Surrogate-model predictions

{"compound": "zircon-type ZrSiO4", "space_group": "I41/amd, #141", "system": "interstitial As diffusion, 1- charge state", "method": "ML-estimated r²SCAN", "migration barrier [eV]": 0.63}
{"compound": "ferroelectric orthorhombic HfO2", "system": "Se dopant on an O site neighboring a C dopant on an O site", "method": "ML-HSE", "binding energy Eb ((C_O-Se_O)^4+ formed from C_O^4+ + Se_O^0, positive if bound) [eV]": 1.16}
{"compound": "corundum Al2O3", "space_group": "R-3c, #167", "system": "interstitial Sb diffusion, 1+ charge state", "method": "ML-HSE", "migration barrier [eV]": 1.99}
{"compound": "wurtzite ZnO", "space_group": "P63mc", "system": "vacancy of O next to interstitial Cr", "method": "surrogate HSE", "binding energy Eb ((Va_O-Cr_i)^0 formed from Va_O^0 + Cr_i^0, positive if bound) [eV]": 0.78}
{"compound": "α-quartz GeO2", "space_group": "P3121, #152", "system": "Mn interstitial neighboring a Br dopant on an O site", "method": "ML-estimated HSE", "binding energy Eb (Fermi level at the host's own trapped hole's level, positive if bound) [eV]": -1.36}
{"compound": "2H-WSe2", "space_group": "P63/mmc, #194", "system": "In dopant on a W site neighboring a Be dopant on a W site", "method": "ML-predicted HSE", "binding energy Eb ((Be_W-In_W)^1- formed from Be_W^0 + In_W^1-, positive if bound) [eV]": 0.77}
{"compound": "bixbyite In2O3", "space_group": "Ia-3, #206", "system": "W dopant on an In site neighboring a Mo dopant on an In site", "method": "ML-HSE", "remark": "shallow levels aren't counted", "(5+/4+) thermodynamic transition level above the valence band edge [eV]": 1.34}
{"compound": "monoclinic ZrO2", "space_group": "P21/c, #14", "system": "N interstitial neighboring a Na dopant on a Zr site", "method": "ML-predicted HSE", "binding energy Eb ((Na_Zr-N_i)^4- formed from Na_Zr^3- + N_i^1-, positive if bound) [eV]": -0.14}
{"compound": "2H-WS2", "space_group": "P63/mmc, #194", "system": "Re dopant on a W site neighboring a Mo dopant on a W site", "method": "ML-HSE", "binding energy Eb (neutral defects, positive if bound) [eV]": -0.12}
{"compound": "cubic C", "space_group": "Fd-3m, #227", "system": "substitutional Se neighboring substitutional O", "method": "estimated HSE", "binding energy Eb (neutral defects, positive if bound) [eV]": 5.32}
{"compound": "ZnS", "space_group": "F-43m", "system": "Sb migration by the interstitial mechanism, zinc-blende, charge +3", "method": "ML-r²SCAN", "migration barrier [eV]": 1.33}
{"compound": "w-AlN", "system": "native N interstitial neighboring a Si dopant on a N site", "method": "ML-predicted HSE", "binding energy Eb ((Si_N-N_i)^4- formed from Si_N^1- + N_i^3-, positive if bound) [eV]": -0.54}